Si₁₋ₓGeₓ (x = 0.90625)/AlₓGa₁₋ₓAs (x = 0.375) heterojunction, strained to Si (001) / ML-HSE06 + SOC (remark: this method failed a lab check) / hole barrier from the first layer into the second 0.73 eV
InₓAl₁₋ₓN (x = 0.1875)/ZnO heterojunction, strained to Al₀.₀₆₂₅Ga₀.₉₃₇₅N (10−10) / ML-HSE06 + SOC (remark: this method failed a lab check) / hole barrier from the first layer into the second -0.42 eV
CdₓMg₁₋ₓS (x = 0.1875)/ZnₓCd₁₋ₓS (x = 0.375) heterojunction, strained to Si (001) / ML-HSE06 + SOC (remark: this method failed a lab check) / hole barrier from the first layer into the second -0.69 eV
Si/MgS on In0.375Ga0.625As(001) / ML-HSE06 + SOC (remark: this method failed a lab check) / hole barrier from the first layer into the second 2.21 eV
Si0.78125Ge0.1875Sn0.03125/Si0.625Ge0.375 on Si0.375Ge0.625(001) / ML-HSE06 + SOC (remark: this method failed a lab check) / hole barrier from the first layer into the second -0.06 eV
In0.25Ga0.75As0.25P0.75/ZnSe on InP(001) / ML-HSE06 + SOC (remark: this method failed a lab check) / hole barrier from the first layer into the second 0.60 eV
Si₁₋ₓGeₓ (x = 0.125)/Si₁₋ₓGeₓ (x = 0.25) heterojunction, strained to ZnSe (110) / ML-HSE06 + SOC (remark: this method failed a lab check) / hole barrier from the first layer into the second -0.06 eV
In₀.₃₇₅Ga₀.₆₂₅As₀.₅Sb₀.₅/InₓGa₁₋ₓAs (x = 0.875) heterojunction, strained to InAs₀.₆₂₅Sb₀.₃₇₅ (001) / ML-HSE06 + SOC (remark: this method failed a lab check) / hole barrier from the first layer into the second 0.29 eV
Zn0.9375Mg0.0625S0.9375Te0.0625/GaAs on GaAs(110) / ML-HSE06 + SOC (remark: this method failed a lab check) / hole barrier from the first layer into the second -1.14 eV
MgₓZn₁₋ₓO (x = 0.125)/MgₓZn₁₋ₓO (x = 0.1875) heterojunction, strained to Mg₀.₃₇₅Zn₀.₆₂₅O (0001) / ML-HSE06 + SOC (remark: this method failed a lab check) / hole barrier from the first layer into the second 0.07 eV
In0.9375Ga0.0625As/In0.25Ga0.75As on GaAs(001) / ML-HSE06 + SOC (remark: this method failed a lab check) / hole barrier from the first layer into the second 0.22 eV
CdS/AlAs₁₋ₓSbₓ (x = 0.3125) heterojunction, strained to GaAs (001) / ML-HSE06 + SOC (remark: this method failed a lab check) / hole barrier from the first layer into the second -1.56 eV
GaSb/AlP₁₋ₓSbₓ (x = 0.8125) heterojunction, strained to Al₀.₉₃₇₅Ga₀.₀₆₂₅Sb (001) / ML-HSE06 + SOC (remark: this method failed a lab check) / hole barrier from the first layer into the second 0.50 eV
CdSe/Zn₀.₃₇₅Cd₀.₅₆₂₅Mg₀.₀₆₂₅Se heterojunction, strained to GaSb (110) / ML-HSE06 + SOC (remark: this method failed a lab check) / hole barrier from the first layer into the second -0.01 eV
GaAs0.1875Sb0.8125/AlSb on InP(001) / ML-HSE06 + SOC (remark: this method failed a lab check) / hole barrier from the first layer into the second 0.31 eV
InₓGa₁₋ₓSb (x = 0.125)/Al₀.₅Ga₀.₅As₀.₁₂₅Sb₀.₈₇₅ heterojunction, strained to GaSb (001) / ML-HSE06 + SOC (remark: this method failed a lab check) / hole barrier from the first layer into the second 0.32 eV